These calculated values have been blurred a little, so none is exact.

With exchange and correlation described by approximate r²SCAN+rVV10 with HSE06 band edges, the conduction band discontinuity ΔEc (positive if higher in Mo0.75W0.25Se2) for Mo0.75W0.25Se2 on MoSSe is 0.06 eV.
For a system consisting of the Nb–Mg complex (NbTi–MgTi) in rutile O2Ti (remark: sensitive to the host's soft mode), the approximate HSE06 E_bind for neutral defects (energy cost of separating the pair) is about 2.32 eV.
Our approximate HSE06 estimate of the metastable transition level ε(2+/+) measured down from the CBM for the H–vacancy complex (H_i–v_O) in O4SiZr (I4_1/amd) (remark: the atom fills the vacancy) is about 5.9 eV.
The short answer is that the approximate r2SCAN ΔE relative to the closest pair (lowest found, q = 0, d = 4.36 Å) for the Ti–Ge complex (TiSi–GeSi) in 4H-CSi is -0.30 eV.
This section concerns Pm-3m FeNi3(110) on Fm-3m PbSe(110) (remark: this method failed a lab check: work of separation), whose work of separation per unit area in approximate r²SCAN+rVV10 is 0.91 J/m².
Turning to a cubic ScF3(110)/cubic InP(110) stack, the approximate r²SCAN+rVV10 with HSE06 band edges valence band discontinuity ΔEv (positive if higher in ScF3) amounts to -5.72 eV.
Approximate HSE06 | the Si0.5Ge0.5/Si(001) interface (remark: the alloy is an ordered stand-in) | valence band discontinuity ΔEv (positive if higher in Si0.5Ge0.5) | 0.3 eV
Modelling vacancy-assisted diffusion of substitutional Zn on La sites in hexagonal La2O3 (P-3m1, net charge -4) (remark: The guest and the vacancy have formal charges of one sign, so they may repel, and be kept together only by the definition) with approximate HSE06, one finds that the migration barrier in the (0 0 1) plane is 1.40 eV.
For the free energy of solute segregation to grain boundaries for a solid solution of silicon in copper at a temperature of 800 K, the approximate r2SCAN value is -0.3 eV.
Approximate HSE06 | the vacancy–Sn complex (VO–SnIn) in GaInO4Zn (P2/m, ordered arrangement of the alloy atoms) | E_bind for Fermi level in the middle of the gap (energy cost of separating the pair) | about -1.4 eV
At the approximate HSE06 level, the highest saddle-point energy for solute jumps for vacancy-assisted diffusion of substitutional B on Si sites in diamond-cubic Si (Fd-3m, singly negative, unpaired electrons: 2) is about 1.8 eV.
The approximate r2SCAN data give the activation energy for diffusion (Ea) for vacancy-assisted diffusion of substitutional Si on Rh sites in fcc Rh (Fm-3m) as about 2.96 eV.
In the approximate r2SCAN description of the Si0.5Ge0.5/Si(110) heterostructure with an interfacial Ge or Si atom replaced by Tl (1.19×10¹⁴ atoms/cm²) (remark: the alloy is an ordered stand-in), the bulk-to-interface segregation energy ΔE_seg (Si0.5Ge0.5 bulk reference) is about 0.06 eV.
Here the E_bind for neutral defects (energy cost of separating the pair) for a vacancy of Ti next to interstitial H in anatase TiO2 (I41/amd) (remark: the host may rearrange around v_Ti–H_i(0); the host may rearrange around v_Ti(0)) is given by approximate HSE06 as 2.4 eV.
Our approximate HSE06 estimate of the E_bind for Au_Si^+ + F_i^+ → (Au_Si–F_i)^2+ (energy cost of separating the pair) for Au on Si's site next to interstitial F in diamond cubic Si (Fd-3m) is 0.4 eV.
Applied to the vacancy–Sn complex (VO–SnHf) in m-HfO2, approximate HSE06 gives the E_bind for neutral defects (energy cost of separating the pair) as 1.67 eV.
